Neural-network predictions for real and hypothetical materials

Crystal, Symmetry, Theory, Result
WMgCa2O6, "R3, rhombohedral", ML-DFT (r2SCAN), m_h 4.6 m_e
AgDy3SiSe7, "P63, hexagonal", ML-DFT (r2SCAN), m_h 1.01 m_e
Ga2SiSnBi2Te5Se5, Imm2, ML-r2SCAN+rVV10, m_h 0.80 m_e
Ni5Li2O6, "P-3m1, trigonal", ML-r2SCAN+U, m_h 2.28 m_e
Ba3P2O8, "P63mc, hexagonal", ML-DFT (r2SCAN), m_h 5.1 m_e
C6H20N2O9Pt, "I-4, tetragonal", ML-r2SCAN+rVV10, m_h 18.2 m_e
C7H5O2I, P21, ML-r2SCAN+rVV10, m_h 4.8 m_e
K7O2BrCl2, "Imm2, orthorhombic", ML-r2SCAN+rVV10, m_h 2.46 m_e
Pr2(C2O4)3·6H2O, "P21/c, monoclinic", ML-r2SCAN+rVV10, m_h 11.9 m_e
Li2MnSiSe4, Ibam, ML-DFT (r2SCAN), m_h 3.09 m_e
V2SO6, "P42/mnm, tetragonal", ML-r2SCAN+U, m_h 4.3 m_e
InIBr2, P-1, ML-r2SCAN+rVV10, m_h 1.83 m_e
TlYTe2O6, "Pnma, orthorhombic", ML-DFT (r2SCAN), m_h 1.60 m_e
HfSnO4, P21212, ML-DFT (r2SCAN), m_h 3.8 m_e
GaScTe2Se, "Cmc21, orthorhombic", "ML-r2SCAN+rVV10, without spin-orbit coupling, averaged at 300 K, over all directions", mean hole effective mass m_h* 0.44 m_e
ZrGeTe3Se, "Cmc21, orthorhombic", ML-r2SCAN+rVV10, m_h 0.47 m_e